Predictions of a model fitted to DFT for materials that may not exist (not calculations).

crystal & method & remark & work of separation [J/m²] \\
\hline
LuOBr bilayer & ML-r2SCAN+rVV10 & this method failed a lab check & 0.272 \\
TaFe2Se2 bilayer & ML-r2SCAN+rVV10 & this method failed a lab check & 0.358 \\
bilayer SnTe & ML-r2SCAN+rVV10 & this method failed a lab check & 0.387 \\
TaBrTe4 bilayer & ML-r2SCAN+rVV10 & this method failed a lab check & 0.303 \\
bilayer FeO(OH) & ML-r2SCAN+rVV10 & this method failed a lab check & 0.912 \\
bilayer CaHI & ML-r2SCAN+rVV10 & this method failed a lab check & 0.229 \\
bilayer VSnTe4 & ML-r2SCAN+rVV10 & this method failed a lab check & 0.348 \\
Ta2SnSe6 bilayer & ML-r2SCAN+rVV10 & this method failed a lab check & 0.318 \\
NiSeI2 bilayer & ML-r2SCAN+rVV10 & this method failed a lab check & 0.261 \\
CrCu2Se4 bilayer & ML-r2SCAN+rVV10 & this method failed a lab check & 0.354 \\
Nb2NiSe6 bilayer & ML-r2SCAN+rVV10 & this method failed a lab check & 0.347 \\
TaIrS4 bilayer & ML-r2SCAN+rVV10 & this method failed a lab check & 0.336 \\
NiC2N2Se2 bilayer & ML-r2SCAN+rVV10 & this method failed a lab check & 0.231 \\
BiTe3 bilayer & ML-r2SCAN+rVV10 & this method failed a lab check & 0.373 \\
TaSe4I bilayer & ML-r2SCAN+rVV10 & this method failed a lab check & 0.271 \\
ZrNI bilayer & ML-r2SCAN+rVV10 & this method failed a lab check & 0.261 \\
ClTe2 bilayer & ML-r2SCAN+rVV10 & this method failed a lab check & 0.334 \\
bilayer Rh2PS2 & ML-r2SCAN+rVV10 & this method failed a lab check & 0.487 \\
Sb2Se3 bilayer & ML-r2SCAN+rVV10 & this method failed a lab check & 0.302 \\
SiAs2 bilayer & ML-r2SCAN+rVV10 & this method failed a lab check & 0.291 \\
bilayer B2S2O9 & ML-r2SCAN+rVV10 & this method failed a lab check & 0.239 \\
V6AgSe6 bilayer & ML-r2SCAN+rVV10 & this method failed a lab check & 0.382 \\
bilayer Mg3Ge2O5(OH)4 & ML-r2SCAN+rVV10 & this method failed a lab check & 0.348 \\
bilayer FeCl2 & ML-r2SCAN+rVV10 & this method failed a lab check & 0.207 \\